Surrogate-model predictions

Fe₂B (001) on CaCd₂P₂ (0001); estimated r2SCAN+rVV10 (remark: this method failed a lab check: work of separation); work per unit area to separate the interface into two free surfaces: 1.91 J m-2
Sr₂Ta₂O₇ (010) on LaLuO₃ (001); estimated r2SCAN+rVV10; work per unit area to separate the interface into two free surfaces: 1.39 J m-2
Hf₃AlN (001) on PbCl₂ (100); estimated r2SCAN+rVV10 (remark: this method failed a lab check: work of separation); work per unit area to separate the interface into two free surfaces: 1.56 J m-2
CsPbCl₃ (100) on ZnGa₂Se₄ (100); estimated r2SCAN+rVV10; work per unit area to separate the interface into two free surfaces: 0.42 J m-2
YSe (100) on NdSb (100); estimated r2SCAN+rVV10; work per unit area to separate the interface into two free surfaces: 0.7 J m-2
Ti₂N (110) on InS (101); estimated r2SCAN+rVV10 (remark: this method failed a lab check: work of separation); work per unit area to separate the interface into two free surfaces: 3.33 J m-2
Nb (110) on InP (100); estimated r2SCAN+rVV10 (remark: this method failed a lab check: work of separation); work per unit area to separate the interface into two free surfaces: 3.15 J m-2
Os (0001) on BaMg₂Sb₂ (10-11); estimated r2SCAN+rVV10 (remark: this method failed a lab check: work of separation); work per unit area to separate the interface into two free surfaces: 1.73 J m-2